Estimates, from a fitted model

Each compound, then its ML-estimated highest zone-center phonon frequency [cm⁻¹]
Al$_{3}$B$_{2}$N$_{5}$: 1084
Tl$_{2}$SnI$_{4}$: 104
K3SbO8: 815
TbV$_{0.95}$P$_{0.05}$O$_{4}$: 899
SrCr2Sb2O9: 832
LiBr$_{0.7}$Cl$_{0.3}$: 212
CsDyPd$_{6}$O$_{8}$: 628
CuO$_{3}$Ti: 778
Mg6In6Ag2Te15Se: 273
HoTi: 181
BeIrS$_{2}$: 610
Rb0.8K0.2ClO4: 1106
triclinic Li$_{2}$Mg(WO$_{4}$)$_{2}$ (P$\bar{1}$): 906
TiFeBiBaO$_{6}$: 733
NaV(GeSn3)2: 250
SrIn$_{2}$Se$_{4}$: 235
K$_{0.95}$Ca$_{0.05}$FeMn$_{0.02}$Zn$_{0.01}$S$_{1.98}$: 411
LiRb3(IrO3)2: 717
FeBi3O6: 649
yttrium sesquiselenide: 224
HgBr$_{0.98}$O$_{0.02}$: 245
ZnHg$_{3}$(SF$_{2}$)$_{2}$: 495
monoclinic Eu$_{2}$Cu$_{2}$O$_{5}$ (P2): 605
Fe$_{2}$S$_{6}$Te: 441